Estimates, from a fitted model

Columns: ML-estimated thermal conductivity [W/(m K)]; ML-estimated volume per atom [Å³ per atom]; ML-estimated highest phonon frequency [wavenumbers]; ML-estimated bulk modulus [GPa]
Zn5B2As (space group I4/mcm): 13 14.08 585 90
potassium aluminum telluride KAlTe2 (space group I-42d): 1.4 33.3 333 20
ytterbium niobium gallium oxide Yb6NbGaO13: 2.3 12.73 751 160
Ba2Cd3Si2P6: 1.7 24.1 453 54
magnesium germanide MgGe7: 16 20.4 281 66
ytterbium zinc carbide Yb2ZnC2: 7.2 15.59 702 110
SbNiPt: 21 15.93 228 170
rubidium tin chloride RbSn2Cl5: 0.57 29.2 248 17
potassium niobium oxide K3NbO4: 1.7 19.03 792 37
HgI1.96Br0.04: 0.49 40.2 179 13
CSI2O: 1.3 28.7 1660 9
Cs2NiO11Pr3Sc3: 1.7 15.28 709 100
Ca1.004Mg0.982Fe0.011Mn0.003C1.92Si0.08O6: 5.3 10.61 1482 100
NdCu4B3O10: 2.8 10.81 1321 100
sodium cadmium iodide Na2CdI4: 0.49 38.3 166 13
barium iridium neodymium oxide BaIrNd2O6: 2.0 14.45 686 140
dysprosium zirconium antimonide Dy0.1Zr1.9Sb: 4.6 22.5 255 110
HfNiAs: 7.2 14.97 274 160
HfSbPt: 5.0 19.40 192 150
Y2Lu2Sc2Si6O21: 4.7 12.38 1082 170
TaRu0.9603Os0.0297 intermetallic (space group Fm-3m): 21 15.77 173 260
potassium silver selenide KAg5Se3 (space group P4_2/mnm): 0.25 23.1 204 43
MgSnPAs: 4.7 25.8 351 58
Ca0.24Gd1.76CoO4: 2.3 12.75 683 150